Estimated by a model fitted to DFT

With ML-predicted HSE06, we obtain for a vacancy of O next to interstitial Cl in wurtzite ZnO (P63mc) (remark: shallow levels aren't counted) a transition level ε(+3/+1) measured from the VBM of 0.9 eV. With ML-HSE06, we obtain for a complex of Ge replacing Si and an interstitial Ni atom in 4H-SiC (remark: shallow levels aren't counted) a transition level ε(+2/+1) measured from the VBM of 0.12 eV. Calculations on a complex of F replacing O and P replacing O in C-type Sc2O3 with ML-predicted HSE06 (remark: shallow levels aren't counted) yield a transition level ε(0/-2) measured from the VBM of 5.44 eV. Calculations on a complex of Nb replacing Zn and a native O interstitial in Ga1 In1 O4 Zn1 (P2/m, monoclinic) (long-range-ordered alloy) with ML-HSE06 (remark: shallow levels aren't counted) yield a transition level ε(+3/+1) measured from the VBM of 1.42 eV. With ML-predicted HSE06, we obtain for Mg on Al's site next to interstitial Mn in wurtzite AlN (P63mc) (remark: shallow levels aren't counted) a transition level ε(+3/+2) measured from the VBM of 0.28 eV. Calculations on a complex of Al replacing Ga and an interstitial Cu atom in zincblende GaAs (F-43m, cubic) with estimated HSE06 (remark: shallow levels aren't counted) yield a transition level ε(+1/-1) measured from the VBM of 1.33 eV. With estimated HSE06, we obtain for a complex of B replacing Si and an interstitial C atom in alpha-quartz SiO2 (remark: shallow levels aren't counted) a transition level ε(0/-1) measured from the VBM of 5.36 eV. With ML-HSE06, we obtain for a complex of Zn replacing Zr and an interstitial Mn atom in monoclinic ZrO2 (P2_1/c, monoclinic) (remark: shallow levels aren't counted) a transition level ε(+4/+3) measured from the VBM of 0.25 eV.